Surrogate-model predictions for real and hypothetical materials.

ML-r2SCAN+rVV10 predicts that Sr₂Ag₃Se₂S₂ [I4/mmm, No. 139] has a shear modulus μ of 24.8 GPa. ML-r2SCAN+rVV10 predicts that Na₆Tl₄Te₅ [P3̄m1, No. 164] has a shear modulus μ of 11.6 GPa. ML-r2SCAN+rVV10 gives C₇H₁₇Br₂MnNO₄ [P2₁, No. 4] a shear modulus μ of 7.0 GPa. ML-DFT (r2SCAN) predicts that Sc7Si3Ag3RuRh [R3m] has a shear modulus μ of 44.1 GPa.